| crystal | space group | system | theory | remark | result |
|---|---|---|---|---|---|
| P-3m1 Ba3MgNb2O9(0001) on P63mc CdS(0001)A | - | - | ML-r²SCAN+rVV10 | this method failed a lab check | work of separation 1.15 J/m² |
| a-Al0.53Si0.39B0.08O1.071N0.416 | - | - | ML-r²SCAN+rVV10 | a learned potential made the glass | density 2.85 g/cm³ |
| Cu1 Ga2 Pd1 | P-3m1, no. 164 | - | ML-r²SCAN | - | plasma energy in r2SCAN 7.89 eV |
| In0.125Ga0.875As/GaP0.6875Sb0.3125 on GaAs(001) | - | - | ML-HSE06 + SOC | this method failed a lab check | electron barrier from the first layer into the second 0.47 eV |
| Ca1 Cu2 Ge1 S4 | P2_1, no. 4 | - | ML-r²SCAN | without LO-TO splitting | highest zone-center phonon frequency 404 cm-1 |
| Al16 As31 Ga15 Ge2 | R3m, no. 160 | - | ML-HSEsol | - | estimated band gap 0.81 eV |
| Br10 Hg1 Zn4 | P2_1, no. 4 | - | ML-DD-RSH-CAM with spin-orbit coupling | - | estimated band gap 4.91 eV |
| amorphous 64.9SiO2·16.8ZnO·13.6TiO2·4.7Al2O3 | - | - | ML-r²SCAN | a learned potential made the glass | static dielectric constant 6.11 |
| As1 Au1 Ge1 S1 | Pca2_1, no. 29 | temperature: 300 | ML-r²SCAN | - | mean lattice thermal conductivity with one isotope of each element at 300 K by the Boltzmann equation in r2SCAN 2.60 W/(m K) |
| Ba3MgMnCrF13 | P21/c | at 300 K | ML-r²SCAN+U | - | isotopically pure lattice thermal conductivity 1.02 W/(m K) |
| Hg1 I8 Pt3 Te2 Zn2 | R3m, no. 160 | at 300 K | ML-r²SCAN+rVV10 | - | isotopically pure lattice thermal conductivity 0.66 W/(m K) |
| Cu14 Pr1 Y3 Zn12 | P-4m2, no. 115 | - | ML-r²SCAN | - | phonon-limited resistivity at 300 K 25.6 μΩ cm |
| Ir7 Sn6 Zr4 | Im-3m, no. 229 | - | ML-r²SCAN | - | estimated band gap 0.00 eV |
| BaLa2Se4 | Fddd | interstitial Se | ML-r²SCAN+rVV10 with HSE06 band edges | further charges may be stable | transition level above valence band (+1/0) 0.47 eV |
| Sc1 Se6 Tl3 Y2 | R-3m, no. 166 | - | ML-r²SCAN and r²SCAN+rVV10 | - | static dielectric constant 23.5 |
| Ca1 Cu1 F7 Sr1 | P2_1/c, no. 14 | - | ML-r²SCAN | - | mean electron effective mass 29 m_e |